ML estimates:

Compound & Symmetry & System & Method & Result \\
\hline
orthorhombic Ga$_{2}$Te$_{5}$ & Cmcm & - & ML-r2SCAN & r2SCAN gap without the coupling 0.74 eV \\
orthorhombic NaCaBeGe$_{2}$O$_{6}$F & P2$_{1}$2$_{1}$2$_{1}$ & - & ML-r2SCAN & predicted least direct gap slope with log volume -3.16 eV \\
monoclinic Gd$_{4}$As$_{2}$S$_{3}$ (1 1 0) surface & C2/c & - & ML-r2SCAN+rVV10 & predicted gap at face 0.66 eV \\
orthorhombic Zr$_{2}$MnGa & Pmma & - & ML-r2SCAN & resistivity times mean free path along best axis 17.8 ×10⁻¹⁶ Ω m² \\
La2SeO5(O2) & P-3 & - & ML-r2SCAN+rVV10 & volume 14.1 Å³ per atom \\
TiPd3P2 & C2/m & - & ML-r2SCAN & reflectance (550 nm) 50.9 % \\
rhombohedral YAg$_{2}$Zn$_{9}$ & R$\bar{3}$m & - & ML-r2SCAN & least unscreened plasma energy over polarisations 3.54 eV \\
rhombohedral Co$_{2}$ScSbO$_{6}$ & R3 & for T = 300 K & ML-r2SCAN+U & lattice thermal conductivity in 100 nm grains 6.0 W/(m K) \\
orthorhombic ZnCO$_{3}$ & Pnma & for T = 300 K & ML-r2SCAN & frequency below which heat is carried (90%) 215 cm-1 \\
orthorhombic Y$_{2}$Pd$_{2}$Au & Cmmm & - & ML-r2SCAN & least unscreened plasma energy over polarisations 4.27 eV \\
Mg2CuGe3 & Cmcm & - & ML-r2SCAN & states at Fermi level 0.277 per eV per atom \\
rhombohedral BaPt$_{3}$(SO$_{4}$)$_{6}$ & R3 & - & ML-r2SCAN & vibrational free energy (600 K) -13 meV/atom \\